Predictions of a model fitted to DFT for possibly hypothetical materials (not calculations)

ML-r²SCAN shifted to the HSE06 gap predicts that MgInGaSe2S2 in C2 has a real part of the complex refractive index at 589 nm of 2.5.

ML-r²SCAN shifted to the HSE06 gap predicts that InBTlO4F in Cc has a real part of the complex refractive index at 589 nm of 1.9.

ML-r²SCAN shifted to the HSE06 gap gives tin(II) tetraborate (SnB4O7) in Cc a real part of the complex refractive index at 589 nm of 1.9.

ML-r²SCAN+rVV10 shifted to the HSE06 gap predicts that C14H12S6 in C2/c has a real part of the complex refractive index at 589 nm of 2.1.

ML-r²SCAN+rVV10 shifted to the HSE06 gap predicts that Cs2Hf2MnAl4As2Se9 in P21 has a real part of the complex refractive index at 589 nm of 2.5.

ML-r²SCAN+rVV10 shifted to the HSE06 gap gives InAlTe3 in P-1 a real part of the complex refractive index at 589 nm of 3.4.

ML-r²SCAN shifted to the HSE06 gap predicts that YAlB2O6 in C2/c has a real part of the complex refractive index at 589 nm of 1.8.

ML-r²SCAN+rVV10 shifted to the HSE06 gap gives RbLuGeS3 in P21/m a real part of the complex refractive index at 589 nm of 2.7.

ML-r²SCAN shifted to the HSE06 gap gives SrBiAgS3 in C222 a real part of the complex refractive index at 589 nm of 3.3.

ML-r²SCAN shifted to the HSE06 gap predicts that LaPtF7 in P21/c has a real part of the complex refractive index at 589 nm of 1.6.

ML-r²SCAN shifted to the HSE06 gap predicts that BaSi(OH)6 in P21/c has a real part of the complex refractive index at 589 nm of 1.6.

ML-r²SCAN+U+rVV10 shifted to the HSE06 gap gives Cs10MnV3CdBr24 in C2 a real part of the complex refractive index at 589 nm of 1.8.